{"compound": "Al5 La3 O14 Ta1", "space_group": "C2, No. 5", "method": "ML-DFT-HSE06", "high-frequency dielectric constant": 3.80}
{"compound": "O5 Sc2 Zr1", "space_group": "Pnma, No. 62", "method": "ML-DFT-HSE06", "high-frequency dielectric constant": 4.73}
{"compound": "Cd5 Fe6 O14", "space_group": "Cmc21, No. 36", "method": "ML-DFT-HSE06", "high-frequency dielectric constant": 4.44}
{"compound": "Ca2PtO4", "space_group": "P42/mcm", "method": "ML-HSE06, on the structure from r2SCAN0", "electronic contribution to the relative permittivity at the HSE06 level": 4.73}